# Predictions of a model fitted to DFT

Calculations on BiSCl (space group Pnma) with ML-r2SCAN+rVV10 yield a universal anisotropy factor A_U of 1.62.